Machine-learning estimates, not calculations

crystal & theory & remark & work of separation W_sep [J m⁻²] \\
\hline
body-centered cubic W(110)/LaCuO3(01-12) & ML-predicted r²SCAN+rVV10 & - & 5.96 \\
RuAl(110)/FeSi(110) & ML-predicted r²SCAN+rVV10 & this method failed a lab check: work of separation & 4.73 \\
ZnSe(111)A/rhombohedral InSe(0001) & ML-predicted r²SCAN+rVV10 & - & 0.34 \\
BaPd(111)/NbIr3(100) & ML-predicted r²SCAN+rVV10 & - & 2.72 \\
Re(10-10)/YbHg(100) & ML-predicted r²SCAN+rVV10 & - & 2.86 \\
Pnma Ca2Ge(100) on I41/amd ZrSiO4(110) & ML-predicted r²SCAN+rVV10 & - & 0.77 \\
ZrS(001)/orthorhombic CaSnO3(010) & ML-predicted r²SCAN+rVV10 & this method failed a lab check: work of separation & 1.09 \\
ZnSnP2(110)/NaHoS2(0001) & ML-predicted r²SCAN+rVV10 & - & 0.29 \\
R-3 ZnGeO3(0001) on R-3m Bi2GeTe4(0001) & ML-predicted r²SCAN+rVV10 & - & 0.39 \\
ZrCl2(0001)/CaF2(111) & ML-predicted r²SCAN+rVV10 & - & 0.23 \\
V(110)/AgAlO2(10-10) & ML-predicted r²SCAN+rVV10 & this method failed a lab check: work of separation & 3.61 \\
GeSe(001)/K3OI(100) & ML-predicted r²SCAN+rVV10 & - & 1.01 \\
Mo(110)/bixbyite-type Pr2O3(100) & ML-predicted r²SCAN+rVV10 & this method failed a lab check: work of separation & 1.63 \\
Fe(100)/Hf5Ge3(10-10) & ML-predicted r²SCAN+rVV10 & - & 3.93 \\
Fm-3m Cu(100) on P-6m2 WN(10-10) & ML-predicted r²SCAN+rVV10 & - & 2.2 \\
Ti2O3(01-12)/Nb3Si(100) & ML-predicted r²SCAN+rVV10 & - & 3.21 \\
BaMoO4(001)/rhombohedral LaAlO3(01-12) & ML-predicted r²SCAN+rVV10 & - & 1.01 \\
Ni3P(110)/Xe(100) & ML-predicted r²SCAN+rVV10 & this method failed a lab check: work of separation & 0.25 \\
Fm-3m Au(111) on I4/mcm Ta5Si3(101) & ML-predicted r²SCAN+rVV10 & - & 3.36 \\
Pm-3m CsPbCl3(110) on Fd-3m Si(110) & ML-predicted r²SCAN+rVV10 & - & 0.72 \\
TiSi2(010) [Fddd]/Sb(01-15) & ML-predicted r²SCAN+rVV10 & - & 1.49 \\
Pd20Te7(11-20)/CoSn(20-21) & ML-predicted r²SCAN+rVV10 & - & 2.39 \\
CuSe2(101)/Ge(100) & ML-predicted r²SCAN+rVV10 & this method failed a lab check: work of separation & 1.22 \\
Nb3Se4(10-10)/Nb2Se(001) & ML-predicted r²SCAN+rVV10 & - & 1.04 \\